Machine-learning estimates, not calculations

{"compound": "Pm3̄n W(110) on R3̄ BaSnF₆(011̄2)", "method": "ML-predicted r²SCAN+rVV10", "remark": "this method failed a lab check: work of separation", "interfacial work of separation [J/m²]": 2.43}
{"compound": "P6₃/mmc Ta₂GaC(0001) on I4/mcm Pt₃Ge(101)", "method": "ML-predicted r²SCAN+rVV10", "interfacial work of separation [J/m²]": 5.35}
{"compound": "Fe(110) on Ti-ended Ti2AlN(0001) (211 MAX structure)", "method": "ML-predicted r²SCAN+rVV10", "remark": "this method has passed no lab check, and failed one on pairs that react", "interfacial work of separation [J/m²]": 5.2}
{"compound": "P4₂/mnm RuO₂(100) on Im3̄m Ta(110)", "method": "ML-predicted r²SCAN+rVV10", "interfacial work of separation [J/m²]": 5.36}
{"compound": "Fmmm Rb₂P₃(111) on P1̄ Bi₄O₇(010)", "method": "ML-predicted r²SCAN+rVV10", "interfacial work of separation [J/m²]": 1.01}
{"compound": "R-3m MoB2(01-12) on P-3m1 TiSe2(0001)", "method": "ML-predicted r²SCAN+rVV10", "interfacial work of separation [J/m²]": 1.4}
{"compound": "Ba(110)/MgF₂(100) (rutile structure) interface", "method": "ML-predicted r²SCAN+rVV10", "remark": "this method failed a lab check: a work of adhesion's change between two substrates", "interfacial work of separation [J/m²]": 0.43}
{"compound": "I4/m Zr₅Te₄(100) on Pnnm NiSb₂(010)", "method": "ML-predicted r²SCAN+rVV10", "interfacial work of separation [J/m²]": 1.14}
{"compound": "Pm3̄m TiRe(100) on C2/m Zn₂V₂O₇(110)", "method": "ML-predicted r²SCAN+rVV10", "remark": "this method failed a lab check: work of separation", "interfacial work of separation [J/m²]": 2.66}
{"compound": "F4̄3m SiC(110) on Pnma YAlO₃(001)", "method": "ML-predicted r²SCAN+rVV10", "interfacial work of separation [J/m²]": 3.56}
{"compound": "Fm-3m CaO(100) on P-421m BaS3(100)", "method": "ML-predicted r²SCAN+rVV10", "interfacial work of separation [J/m²]": 0.42}
{"compound": "R3̄m Sr₂NI(101̄4) on P6₃mc ZnO(112̄0)", "method": "ML-predicted r²SCAN+rVV10", "interfacial work of separation [J/m²]": 1.16}
{"compound": "Pm3̄m Ti₃AlN(110) on P6₃/mcm Ti₅Si₃(101̄0)", "method": "ML-predicted r²SCAN+rVV10", "interfacial work of separation [J/m²]": 4.5}
{"compound": "P2₁/c ZnAs₂(100) on Pm3̄m SrTiO₃(100)", "method": "ML-predicted r²SCAN+rVV10", "interfacial work of separation [J/m²]": 0.58}
{"compound": "Fm-3m Ag(111) on Pm-3m HfIr3(111)", "method": "ML-predicted r²SCAN+rVV10", "interfacial work of separation [J/m²]": 3.31}
{"compound": "Pnma LaScO3(001) on F-43m CuI(110)", "method": "ML-predicted r²SCAN+rVV10", "interfacial work of separation [J/m²]": 1.04}
{"compound": "P-3m1 Hf2N2S(01-11) on P-3m1 CaZn2As2(0001)", "method": "ML-predicted r²SCAN+rVV10", "interfacial work of separation [J/m²]": 0.64}
{"compound": "Pbcn Mo₂C(111) on Pm3̄m Ni₃Si(100)", "method": "ML-predicted r²SCAN+rVV10", "interfacial work of separation [J/m²]": 4.72}
{"compound": "Fm3̄m HfN(100) on P6₃/mmc WS₂(0001)", "method": "ML-predicted r²SCAN+rVV10", "remark": "this method failed a lab check: work of separation", "interfacial work of separation [J/m²]": 1.06}
{"compound": "Pm3̄m BaNbO₃(100) on P3̄m1 La₂O₃(0001)", "method": "ML-predicted r²SCAN+rVV10", "remark": "this method failed a lab check: work of separation", "interfacial work of separation [J/m²]": 1.34}
{"compound": "Sr(001) on LiF(001) (rock salt structure)", "method": "ML-predicted r²SCAN+rVV10", "remark": "this method failed a lab check: a work of adhesion's change between two substrates", "interfacial work of separation [J/m²]": 0.24}
{"compound": "Pm3̄m LaCd(111) on P4/mmm NbIr(100)", "method": "ML-predicted r²SCAN+rVV10", "interfacial work of separation [J/m²]": 3.53}
{"compound": "Fm3̄m Rb₂Te(111) on R3̄m Ba₃V₂O₈(0001)", "method": "ML-predicted r²SCAN+rVV10", "interfacial work of separation [J/m²]": 0.71}
{"compound": "P6₃/mmc Hf(101̄1) on I4̄2d CuGaS₂(101)", "method": "ML-predicted r²SCAN+rVV10", "remark": "this method failed a lab check: work of separation", "interfacial work of separation [J/m²]": 2.73}
{"compound": "C2/m CuAl(001) on P-4m2 InGaP2(001) [zincblende (100)]", "method": "ML-predicted r²SCAN+rVV10", "remark": "this method failed a lab check: work of separation", "interfacial work of separation [J/m²]": 1.72}
{"compound": "P6₃/mmc PdTe(0001) on R32 Ni₃Se₂(101̄1)", "method": "ML-predicted r²SCAN+rVV10", "interfacial work of separation [J/m²]": 1.26}
{"compound": "P6₃/mcm Zr₅Si₃(101̄1) on C2/m NbTe₂(201̄)", "method": "ML-predicted r²SCAN+rVV10", "interfacial work of separation [J/m²]": 1.93}
{"compound": "I4̄3d Y₂C₃(100) on P6₃/mmc Hf(0001)", "method": "ML-predicted r²SCAN+rVV10", "interfacial work of separation [J/m²]": 3.53}
{"compound": "I4̄2m V₃S(110) on Pm3̄m LaMg(110)", "method": "ML-predicted r²SCAN+rVV10", "interfacial work of separation [J/m²]": 2.17}
{"compound": "Pm3̄m Ni₃Ge(110) on Cmcm NaAlF₄(010)", "method": "ML-predicted r²SCAN+rVV10", "remark": "this method failed a lab check: work of separation", "interfacial work of separation [J/m²]": 0.88}
{"compound": "Fm3̄m Co(111) on Fm3̄m PaAs(100)", "method": "ML-predicted r²SCAN+rVV10", "interfacial work of separation [J/m²]": 3.61}
{"compound": "Pm3̄m NiAl(110) on R3̄m RbLaO₂(0001)", "method": "ML-predicted r²SCAN+rVV10", "remark": "this method failed a lab check: work of separation", "interfacial work of separation [J/m²]": 0.45}